A fitted model's guesses (not first-principles results):

Formula & Space group & System & Functional & Remark & Result \\
\hline
C15H13Cl3EuN3O & P-1 & - & ML-r2SCAN+rVV10 & - & ΔEf -0.30 eV atom⁻¹ \\
MgZnSi2P4 & I-4 & substitutional oxygen on the phosphorus site (O_P) & ML-r2SCAN with HSE06 band edges & further charges may be stable & (+1/0) donor level above the valence band 1.28 eV \\
TiO2(101) (I41/amd) with a cubic CdSe(100) overlayer & - & - & ML-r2SCAN+rVV10 with HSE06 band edges & - & valence-band edge of the film above that of the substrate 2.75 eV \\
amorphous Si93Ti4Al3 oxide & - & - & an ML model of a learned potential & - & ρ_mass 2.17 g/cm3 \\
AlAsSb (Sb content 37.5%)/Zn0.625Cd0.375Se0.375Te0.625 heterojunction, (110) orientation, at the in-plane lattice constant of GaAs & - & - & ML-HSE06+SOC & this method failed a lab check & valence-band edge of the first layer above that of the second layer 0.14 eV \\
tetragonal YSi2(103)/AlF3(0001) interface & - & - & ML-r2SCAN+rVV10 with HSE06 band edges & this method failed a lab check & electron Schottky barrier 3.01 eV \\
Mg3Si2O5(OH)4 & P63cm & - & ML-r2SCAN+rVV10 & - & hole mass 5.6 m0 \\
InGaAs (In content 75%)/InGaP (In content 87.5%) heterojunction, (001) orientation, at the in-plane lattice constant of InP & - & - & ML-HSE06+SOC & this method failed a lab check & valence-band edge of the first layer above that of the second layer 0.47 eV \\
I-42d ZnSnP2(100) on Fm-3m LiF(100) & - & - & ML-r2SCAN+rVV10 with HSE06 band edges & - & valence-band edge of the film above that of the substrate 4.14 eV \\
KRbAu2Se2 & Amm2 & - & ML-r2SCAN+rVV10 & - & hole mass 0.96 m0 \\
SrMg5As4 & P-3m1 & native magnesium interstitial (Mg_i) & ML-HSE06 & further charges may be stable & (+1/0) donor level above the valence band 1.55 eV \\
rhombohedral CuAlO2(01-12) covered by tetragonal PbTiO3(100) & - & - & ML-r2SCAN+rVV10 & this method failed a lab check & work per unit area to separate the interface into two free surfaces 1.54 J m-2 \\
Mg2NbRh5B2 & P4/mbm & - & ML-r2SCAN & - & plasma energy ħω_p 3.09 eV \\
Sr3Mg21As14P2 & P21/m & magnesium monovacancy (V_Mg), at the defect's most favorable μ limit & ML-r2SCAN+rVV10 with HSE06 band edges & further charges may be stable & energy of defect formation with the Fermi level at the gap centre 0.92 eV \\
1T-TaS2 contact to MoTe2 monolayer & - & - & ML-r2SCAN+rVV10 with HSE06 band edges & this method failed a lab check & electron Schottky barrier 1.16 eV \\
crystalline TaLuC2/a-ZrO2 stack & - & - & ML-r2SCAN & a learned potential made the glass; this method failed a lab check & effective work function 4.21 eV \\
Mg8AsP7Se21S3 & P-1 & - & ML-r2SCAN+rVV10 & - & shear elastic modulus 13.2 GPa \\
AlN(0001) contacted by PtBi2 & - & - & ML-r2SCAN & - & interface energy per unit area 2.20 J m-2 \\
amorphous Si45Al28B27 oxynitride with 5% N & - & - & ML-r2SCAN+rVV10 & a learned potential made the glass & energy of formation ΔEf -2.78 eV atom⁻¹ \\
YScSe3 & C2/m & substitutional zirconium on the yttrium site (Zr_Y) & ML-HSE06 & further charges may be stable & (0/-1) acceptor level above the valence band 1.65 eV \\
Sb & R-3m & dilute Si solute & ML-r2SCAN+rVV10 & - & enthalpy of solution from the pure element 0.69 eV \\
In0.625Ga0.375As0.5625P0.4375/AlP0.6875Sb0.3125 on GaAs(110) & - & - & ML-HSE06+SOC & this method failed a lab check & conduction-band edge of the second layer above that of the first layer 0.12 eV \\
Y5TeSe5 & C2/m & - & ML-HSE06 & - & estimated band gap 0.00 eV \\
Ba2SiO4 & I4/mmm & Ba and Si on each other's sites, charge: 0 & ML-r2SCAN & - & defect formation energy E_form of a closely spaced antisite pair 6.90 eV \\